Machine-learning estimates for real and hypothetical materials

We ran ML-DFT (r2SCAN) on Fe$_{12}$Co$_3$CuRh$_5$ (space group Pm, monoclinic) and found that its imaginary dielectric function ε$_2$ (interband only) at 5 eV is 6.50. When Ru(0001) on Mo2B(101) (CuAl2 structure) is calculated with ML-r2SCAN+rVV10 (remark: this method failed a lab check), the work of adhesion (lesser of the work of separation and twice the metal surface energy) is 5.2 J/m^2. When Ti$_2$Y$_2$Ag$_2$InAl (space group P$\bar{4}$m2, tetragonal) is calculated with ML-DFT (r2SCAN), the λ$_{dip}$ (reflectance) is 472 nm. When Ba8RhN2 (space group C2/m) is calculated with ML-r2SCAN+rVV10, the C12 is 6 GPa.